Values estimated by a neural network for materials that may not exist

Calculations on MnNbVS4 (Cm) with ML-r2SCAN meta-GGA yield a d ln M/d ln V of 0.4.
Calculations on Gd4MnInBi2O11 (R-3m) with ML-r2SCAN meta-GGA yield a d ln M/d ln V of 0.0.
Calculations on Sc2In3ReO10 (C2221) with ML-r2SCAN meta-GGA yield a d ln M/d ln V of 0.2.
Calculations on Mg36Zn3Co8Au (Pnn2) with ML-r2SCAN meta-GGA yield a d ln M/d ln V of 1.5.
With ML-r2SCAN+U, we obtain for Li12MnO7 (Pnma) a d ln M/d ln V of 0.0.
With ML-r2SCAN meta-GGA, we obtain for VZn2Pt (Pmm2) a d ln M/d ln V of 1.9.
With ML-r2SCAN meta-GGA, we obtain for MnRh2 (I4/mmm) a d ln M/d ln V of 0.8.
With ML-r2SCAN meta-GGA, we obtain for EuAl2Se4 (Cccm) a d ln M/d ln V of 0.0.
With ML-r2SCAN meta-GGA, we obtain for Cr3Co4Cu (R-3m) a d ln M/d ln V of 2.2.
With ML-r2SCAN+U, we obtain for Sr2V4Fe2Cu6O21 (Cm) a d ln M/d ln V of 0.1.
With ML-r2SCAN meta-GGA, we obtain for MgAlVS4 (Imma) a d ln M/d ln V of 0.3.
Calculations on CuCoAu2 (I4/mmm) with ML-r2SCAN meta-GGA yield a d ln M/d ln V of 0.5.